Estimates, from a fitted model

# ML-estimated shear modulus G [GPa]; ML-estimated room-temperature thermal conductivity [W/(m K)]; ML-estimated formation energy [eV per atom]; ML-estimated Debye characteristic temperature [K]; ML-estimated melting point [K]
Lu2CdGe2 is 52 15.7 -0.69 274 1700
Al2BaDy2O7 is 100 2.95 -3.66 515 2100
Ti2CSe is 110 21.2 -1.21 621 2500
Fe2.925Ca0.081Co0.0518Mg0.0173Al1.9Si3O12 (space group Ia-3d) is 90 4.44 -2.74 710 1700
BeCoNi is 90 44.2 -0.25 522 1500
Fe2O7SrTe is 54 3.46 -1.90 430 1600
SiZr3 is 63 6.6 -0.63 312 2100
AlLaPd4 is 47 25.1 -0.85 288 1600
Er5Zr3Ni16P12 (space group P-62m) is 79 5.2 -1.04 405 1700
S0.95O0.05 (space group Im-3m, no. 229) is 5.6 1.80 -0.06 182 340
Mg3As1.4925B0.4677Ga0.0298Te0.01 (space group P-3m1) is 34 2.77 -0.54 372 1400
GeSiW is 170 35.2 -0.17 540 2100
V4Nb3Cl9 is 21 1.98 -1.34 251 1100
CrCs2Nb2O21S4 is 19 1.80 -1.98 284 910
Ga0.9In0.1P is 51 23.9 -0.50 420 1500
Nb3.6Ge0.4 (space group Pm-3n, no. 223) is 69 10.3 -0.15 307 2200
Sn2Hg5Se9 is 15 0.78 -0.31 151 960
Eu2MgSb2 is 27 1.23 -1.10 210 1500
CMgNb2 is 90 29.2 -0.44 476 2100
AlCoLa is 29 5.9 -0.38 263 1200
In7K3Se12 is 10 0.99 -0.86 157 990
AlBSe (space group Cmcm, no. 63) is 46 15.2 -0.52 405 1400
Nb0.7Zr0.3 is 24 15.3 -0.05 210 2000
AlLa2O9 is 45 2.82 -2.40 422 1500